Learned estimates of DFT results for materials that may not exist (not calculations).

Calculations on tetragonal In₂Te₂S(110) in I4₁md, no. 109 with ML-RPBE yield a hydrogen adsorption energy calculated with the RPBE functional of 0.4 eV.
With ML-DFT-r2SCAN, we obtain for non-crystalline tantalum-hafnium-phosphorus (39 at.% Ta, 20 at.% Hf and 41 at.% P) (remark: a learned potential made the glass; the modulus is about 15% above a fully relaxed glass's) an E-modulus of 178 GPa.
With ML-r2SCAN with HSE06's shift, we obtain for non-crystalline germanium-silicon-tellurium-selenium (24 at.% Ge, 12 at.% Si, 32 at.% Te and 32 at.% Se) (remark: a learned potential made the glass; this method failed a lab check) a predicted band gap energy by the Tauc method of 0.9 eV.
Calculations on monoclinic EuAl₃AgHg₂S₈ in P2₁, no. 4 with ML-r2SCAN, averaged at 300 K, over all directions yield an avg. mh* of 27 mₑ.